Task: estimate the ML-DFT-HSE06 result for Ti$_3$GeO$_8$ [P$\bar{4}$3m, #215].
Answer: predicted energy gap 3.96 eV

Q: What does ML-r²SCAN+rVV10 give for the (10$\bar{1}$4) SrGdPSe surface [R3m, #160] (from the bulk band edges)?
A: The ionization potential (IP) is 4.21 eV.

Task: estimate the ML-DFT-HSE06 result for the point defect Li$_{Zn}$ in Zn$_2$MoO$_4$(TeO$_3$) [P2$_1$, #4] (remark: further charges may be stable).
Answer: (0/1−) defect level above the top of the valence band 0.87 eV

Q: What does ML-r²SCAN+rVV10 give for TiO2-ended SrTiO$_3$(001) (cubic perovskite type) covered by Pb(111) (remark: this method failed a lab check)?
A: The work of separation (WoS) is 0.56 J m-2.

Q: What does ML-r²SCAN+rVV10 give for KCaICl2 [Cmcm]?
A: The predicted energy gap is 4.58 eV.

Task: estimate the ML-DFT-r2SCAN result for the (321) V$_6$RhAl surface [Pm$\bar{3}$, #200].
Answer: vacuum work function 4.02 eV

Q: What does ML-DFT-HSE06 give for Ba$_2$MgCoFe$_2$F$_{14}$ [C2/c, #15]?
A: The predicted energy gap is 3.37 eV.

Q: What does ML-DFT-r2SCAN give for the (10$\bar{1}$0) Fe$_6$Nb$_4$O$_{19}$ surface [P$\bar{3}$1m, #162]?
A: The surface energy is 0.73 J m-2.

Task: estimate the ML-DFT-r2SCAN result for largely disordered CaTa deposited on a-Al$_2$O$_3$ (remark: a learned potential made the glass; this method failed a lab check).
Answer: WF_eff 3.18 eV

Task: estimate the ML-DFT-HSE06 result for I on Te's site in MgTe2 [Pa-3] (remark: further charges may be stable).
Answer: (1+/0) defect level above the top of the valence band 0.55 eV

Task: estimate the ML-DFT-r2SCAN result for the (001) Sc$_2$Co$_3$Sn$_2$ surface [I4/mmm, #139].
Answer: vacuum work function 4.62 eV

Task: estimate the ML-DFT-r2SCAN result for MnCuO2 [P1].
Answer: static dielectric constant κ 14.0